Calculated results with some random noise added

{"compound": "cubic yttria", "space_group": "Ia-3", "system": "N–N complex (N_{O}–N_{O})", "method": "approximate DFT-HSE06", "double donor level (+2/+1) above E_v [eV]": 3.58}